* ZrGeTe2 [R-3m]: ML-HSE estimated band-gap energy 0.00 eV
* Cd2TaN3 [Cmc21], (110) surface: ML-r2SCAN+rVV10 E_vac − E_VBM 5.12 eV